Machine-learning estimates, not calculations

Calculations on P-6m2 ZrTe(10-11) on Fm-3m YB12(110) with ML-predicted r²SCAN+rVV10 yield an interface separation energy of 3.33 J/m2.
Calculations on R32 Ni3Se2(11-20) on I-42d CdSnAs2(100) with ML-predicted r²SCAN+rVV10 (remark: this method failed a lab check: work of separation) yield an interface separation energy of 1.81 J/m2.
With ML-predicted r²SCAN+rVV10, we obtain for P6222 NbGe2(10-10) on Pm-3m RuAl(110) an interface separation energy of 3.41 J/m2.
With ML-predicted r²SCAN+rVV10, we obtain for hexagonal titanium(10$\bar{1}$1) on bcc cesium(110) an interface separation energy of 0.78 J/m2.
With ML-predicted r²SCAN+rVV10, we obtain for Pnma IrGe(011) on P4/mmm NbRu(110) an interface separation energy of 4.1 J/m2.
With ML-predicted r²SCAN+rVV10, we obtain for R-3m RbDyO2(0001) on I-42d MgSiAs2(100) an interface separation energy of 0.38 J/m2.
With ML-predicted r²SCAN+rVV10, we obtain for Ca(111) on MgF2(100) (rutile structure) (remark: this method failed a lab check: a work of adhesion's change between two substrates) a work of interfacial separation per unit area of 0.49 J/m2.
Calculations on orthorhombic BaPd(010) on cubic LuMg(111) with ML-predicted r²SCAN+rVV10 yield an interface separation energy of 1.56 J/m2.
With ML-predicted r²SCAN+rVV10, we obtain for tetragonal niobium arsenide (001) on body-centered cubic vanadium(110) an interface separation energy of 4.89 J/m2.
Calculations on cubic tantalum nitride (100) on NaCl-type lithium hydride (100) with ML-predicted r²SCAN+rVV10 (remark: this method failed a lab check: work of separation) yield an interface separation energy of 1.27 J/m2.
Calculations on CrB-type tantalum monoboride (010) on tetragonal barium trisulfide (101) with ML-predicted r²SCAN+rVV10 (remark: this method failed a lab check: work of separation) yield an interface separation energy of 3.09 J/m2.
With ML-predicted r²SCAN+rVV10, we obtain for tetragonal Zr$_{3}$Te(110) on rhombohedral thallium antimony telluride (01$\bar{1}$2) (remark: this method failed a lab check: work of separation) an interface separation energy of 2.8 J/m2.
With ML-predicted r²SCAN+rVV10, we obtain for Sc(0001) on WO2(100) (tugarinovite structure) (remark: this method has passed no lab check, and failed one on pairs that react) a work of interfacial separation per unit area of 3.31 J/m2.
With ML-predicted r²SCAN+rVV10, we obtain for CuZn(110) on a carbon(111) (diamond type) substrate (remark: this method failed its lab check) a work of interfacial separation per unit area of 1.35 J/m2.
With ML-predicted r²SCAN+rVV10, we obtain for Pm-3m TiRe(100) on C2/m Nb2Se(001) an interface separation energy of 2.74 J/m2.
With ML-predicted r²SCAN+rVV10, we obtain for face-centered cubic platinum(111) on cubic strontium zirconate (100) (remark: this method failed a lab check: work of separation) an interface separation energy of 1.6 J/m2.
With ML-predicted r²SCAN+rVV10, we obtain for P-421c Pd4Se(001) on P63/mmc Ta2AlC(0001) an interface separation energy of 5.16 J/m2.
With ML-predicted r²SCAN+rVV10, we obtain for strontium(001) on a rock salt-structured vanadium nitride (001) substrate (remark: this method has passed no lab check, and failed one on pairs that react) a work of interfacial separation per unit area of 1.22 J/m2.
Calculations on silver(111) on a V-terminated A15-structured trivanadium silicide (001) substrate with ML-predicted r²SCAN+rVV10 (remark: this method has passed no lab check, and failed one on pairs that react) yield a work of interfacial separation per unit area of 2.3 J/m2.
With ML-predicted r²SCAN+rVV10, we obtain for tetragonal Zr$_{3}$Te(110) on B2 NdCd(100) an interface separation energy of 2.8 J/m2.
Calculations on orthorhombic Cs$_{2}$P$_{3}$(111) on tetragonal barium trisulfide (101) with ML-predicted r²SCAN+rVV10 yield an interface separation energy of 0.44 J/m2.
Calculations on iridium(001) on a scheelite-structured barium tungstate (001) substrate with ML-predicted r²SCAN+rVV10 (remark: this method failed a lab check: a work of adhesion's change between two substrates) yield a work of interfacial separation per unit area of 1.07 J/m2.
With ML-predicted r²SCAN+rVV10, we obtain for platinum(001) on a rock salt-structured sodium chloride (001) substrate (remark: this method failed a lab check: a work of adhesion's change between two substrates) a work of interfacial separation per unit area of 0.59 J/m2.
With ML-predicted r²SCAN+rVV10, we obtain for tetragonal Zr$_{2}$Ni(101) on tetragonal titanium hydride (101) an interface separation energy of 2.41 J/m2.
With ML-predicted r²SCAN+rVV10, we obtain for Fm-3m Rb2PbCl6(111) on P-3m1 CaCd2Sb2(0001) an interface separation energy of 0.69 J/m2.
With ML-predicted r²SCAN+rVV10, we obtain for chromium(110) on a zabuyelite-structured lithium carbonate (001) substrate (remark: this method failed a lab check: a work of adhesion's change between two substrates) a work of interfacial separation per unit area of 0.44 J/m2.
Calculations on CsCl-type YbPd(111) on tetragonal yttrium tetraboride (110) with ML-predicted r²SCAN+rVV10 yield an interface separation energy of 3.76 J/m2.
Calculations on Im-3m Li(100) on P-6m2 TaN(11-20) with ML-predicted r²SCAN+rVV10 yield an interface separation energy of 2.38 J/m2.
With ML-predicted r²SCAN+rVV10, we obtain for orthorhombic BaPd(010) on tetragonal palladium sulfide (001) (remark: this method failed a lab check: work of separation) an interface separation energy of 1.98 J/m2.
With ML-predicted r²SCAN+rVV10, we obtain for fluorite-type PtIn$_{2}$(111) on hexagonal palladium monotelluride (10$\bar{1}$1) an interface separation energy of 1.48 J/m2.
Calculations on Fm-3m LaMg3(100) on Fm-3m Cs2PbCl6(100) with ML-predicted r²SCAN+rVV10 (remark: this method failed a lab check: work of separation) yield an interface separation energy of 1.97 J/m2.
With ML-predicted r²SCAN+rVV10, we obtain for tetragonal diplatinum silicide (100) on orthorhombic scandium(III) telluride (001) (remark: this method failed a lab check: work of separation) an interface separation energy of 1.44 J/m2.